{"compound": "amorphous Si51Ta36Sc13 oxide", "method": "ML-DFT-r2SCAN", "remark": "a learned potential made the glass", "estimated gap with tail states [eV]": 3.96}
{"compound": "Be3HgSe4", "space_group": "No. 156", "method": "ML-DD-RSH-CAM with spin-orbit coupling", "estimated band gap [eV]": 2.26}
{"compound": "MnTi3N3", "space_group": "P4/nmm", "method": "ML-DFT-r2SCAN", "shear modulus [GPa]": 158}
{"compound": "Rh2KBaGe2", "space_group": "No. 99", "method": "ML-r²SCAN+rVV10", "bulk modulus [GPa]": 26.8}
{"compound": "LuRh2", "space_group": "Fd-3m", "method": "ML-DFT-r2SCAN", "plasma frequency [eV]": 3.90}
{"compound": "amorphous Se66Zn26Hf8 oxide", "method": "ML-r²SCAN+rVV10", "remark": "a learned potential made the glass", "Young's modulus [GPa]": 45.8}
{"compound": "SnO2-terminated BaSnO3(001) (cubic perovskite structure) with a Cu(001) overlayer", "method": "ML-r²SCAN+rVV10 with HSE06 band edges", "electron barrier [eV]": -0.05}
{"compound": "Al0.75Ga0.25P/Hg0.625Cd0.375S on InAs(001)", "method": "ML-HSE06 + SOC", "remark": "this method failed a lab check", "electron barrier from the first layer into the second [eV]": -0.81}
{"compound": "rhombohedral MgCN2(01-12) with a L12 ScRh3(111) overlayer, fit 2", "method": "ML-r²SCAN+rVV10", "remark": "this method failed a lab check", "work of separation [J/m²]": 1.04}
{"compound": "KSb0.75Ta0.25O3/CaZrO3 heterojunction on Ba0.5Pb0.5SnO3(001)", "method": "an ML model of a dielectric-dependent hybrid + SOC", "remark": "this method failed a lab check", "hole barrier from the first layer into the second [eV]": 0.08}
{"compound": "film of bcc V(110) on stannite Ag2ZnSnS4(001)", "method": "ML-r²SCAN+rVV10 with HSE06 band edges", "remark": "this method failed a lab check", "electron barrier [eV]": 0.43}
{"compound": "monolayer WSi2N4 on Cu(111)", "method": "ML-r²SCAN+rVV10 with HSE06 band edges", "remark": "this method failed a lab check", "electron barrier [eV]": 1.23}